Estimated by a model fitted to DFT

* orthorhombic NiSi, B–vacancy pair moving on the Ni sublattice: ML-DFT (r2SCAN) migration barrier 1.99 eV
* α-Al2O3 in R-3c, Mg on Al's site next to interstitial vanadium (V, which isn't a vacancy): ML-estimated hybrid DFT (HSE06) (remark: shallow levels aren't counted) (2+/+) level relative to the valence band maximum 2.78 eV
* β-Ga2O3 in C2/m, Si on Ga's site next to Si on O's site: estimated hybrid DFT (HSE06) E<sub>b</sub> ((Si<sub>Ga</sub>-Si<sub>O</sub>)<sup>+</sup> formed from Si<sub>Ga</sub><sup>+</sup> + Si<sub>O</sub><sup>0</sup>, > 0 is attractive) 0.27 eV
* zinc-blende InP in F-43m, As on In's site next to Ti on In's site: estimated hybrid DFT (HSE06) (remark: shallow levels aren't counted) (2+/+) level relative to the valence band maximum 0.53 eV
* monoclinic HfO<sub>2</sub>, Pd interstitial migration, charge state +4: ML-predicted hybrid DFT (HSE06) migration barrier 3.73 eV
* aluminum nitride AlN, Zn<sub>Al</sub>–As<sub>Al</sub>: ML-hybrid DFT (HSE06) (remark: shallow levels aren't counted) (+/−) level relative to the valence band maximum 3.66 eV
* zinc-blende ZnSe in F-43m, interstitial Li next to interstitial Mn: ML-hybrid DFT (HSE06) E<sub>b</sub> (n-type limit, E<sub>F</sub> = E<sub>c</sub>, > 0 is attractive) 0.62 eV
* anatase TiO<sub>2</sub> in I4<sub>1</sub>/amd, tetragonal, V<sub>Ti</sub>–Fe<sub>Ti</sub>: ML-predicted hybrid DFT (HSE06) (remark: shallow levels aren't counted) (+/0) level relative to the valence band maximum 1.1 eV
* ordered zinc-blende InGaAs<sub>2</sub>, H interstitial migration, charge state -1: surrogate DFT (r2SCAN) migration barrier 0.74 eV
* monoclinic hafnium zirconium oxide HfZrO<sub>4</sub> in Pc, monoclinic, N<sub>i</sub>–Li<sub>Zr</sub>, compositionally ordered alloy: surrogate hybrid DFT (HSE06) (remark: shallow levels aren't counted) (−/2−) level relative to the valence band maximum 2.88 eV
* alpha-quartz SiO<sub>2</sub>, V<sub>Si</sub>–K<sub>Si</sub>: ML-estimated hybrid DFT (HSE06) E<sub>b</sub> ((K<sub>Si</sub>-V<sub>Si</sub>)<sup>-</sup> formed from K<sub>Si</sub><sup>-</sup> + V<sub>Si</sub><sup>0</sup>, > 0 is attractive) 4.66 eV
* magnesium oxide MgO, H<sub>i</sub>–Hf<sub>Mg</sub>: estimated hybrid DFT (HSE06) E<sub>b</sub> (n-type limit, E<sub>F</sub> = E<sub>c</sub>, > 0 is attractive) 0.78 eV
* bixbyite In2O3 in Ia-3, Al on In's site next to C on In's site: surrogate hybrid DFT (HSE06) (remark: shallow levels aren't counted) (3+/2+) level relative to the valence band maximum 0.21 eV
* rutile GeO<sub>2</sub>, C–vacancy pair moving on the O sublattice, charge state +2: ML-estimated DFT (r2SCAN) migration barrier 2.62 eV
* wurtzite BeO in P63mc, Re on Be's site next to Te on O's site: ML-hybrid DFT (HSE06) (remark: shallow levels aren't counted) (2−/3−) level relative to the valence band maximum 8.87 eV
* 4H-SiC in P63mc, Ba on C's site next to interstitial Ni: ML-estimated hybrid DFT (HSE06) E<sub>b</sub> ((Ba<sub>C</sub>-Ni<sub>i</sub>)<sup>+</sup> formed from Ba<sub>C</sub><sup>+</sup> + Ni<sub>i</sub><sup>0</sup>, > 0 is attractive) 1.45 eV